Estimates, from a fitted model

For each compound: ML-estimated Debye characteristic temperature [K]; ML-estimated melting point [kelvin]; ML-estimated shear modulus [GPa]; ML-estimated formation energy [eV/at.]; ML-estimated bulk modulus B [GPa]
SrMn2SbBi [No. 164], 203, 1328, 23, -0.50, 38.8
Ir2Ni11, 406, 1681, 90, -0.01, 213
TeV3, 408, 1847, 80, -0.28, 164
AlSiMo, 591, 1955, 120, -0.44, 175
CaGdCuTe3, 189, 1402, 21, -1.3, 40.8
LaVAsO, 311, 1959, 46, -2.2, 94
NbPbSe2, 162, 1393, 23, -0.8, 62
Zr0.28Pt0.72Ti2, 291, 1749, 45, -0.62, 153
KFe2Se2, 205, 1229, 18, -0.69, 34.5
TeBr4, 113, 451, 5.6, -0.39, 10.4
GaP3Ir, 436, 1409, 90, -0.59, 157
GdMn5 [No. 191], 332, 1455, 55, -0.13, 85
DySi2Mo2C, 413, 2109, 90, -0.53, 171
NdAlGa5, 313, 1018, 38, -0.40, 73
Ba2Os2O7, 320, 1666, 44, -2.0, 104
YZn2Pb, 249, 1209, 37, -0.44, 65
NaCu3Os4O12, 458, 1501, 80, -1.1, 231
Be3Ta, 576, 2187, 140, -0.23, 165
Er2Zr2O7, 515, 2521, 90, -3.8, 171
HoSb5Co, 260, 1243, 43, -0.42, 79
Fe0.78Ni1.22 [No. 225], 433, 1625, 75, -0.08, 170
CsBi3Te3I4, 121, 805, 10, -0.52, 18.2
HfNbSr, 177, 1499, 20, 0.07, 43.9
CsMgAs, 213, 1280, 16, -0.8, 23.1
CePtF, 239, 2000, 40, -2.6, 108
Cs0.931Mg2.061In0.0072Cd0.0008, 155, 657, 7.0, -0.01, 12.2
Ce2Au2Cl [P4/mbm], 168, 1504, 25, -1.3, 66
SnGe3OTe3, 184, 772, 15, -0.41, 30.0
BaPtBi, 154, 1413, 21, -0.9, 61
Au0.15Pd0.85Yb2, 151, 1055, 17, -0.64, 50
Y2Nb3Si4, 458, 2346, 90, -0.8, 138
Fe0.2Pd0.8, 296, 1497, 60, -0.12, 184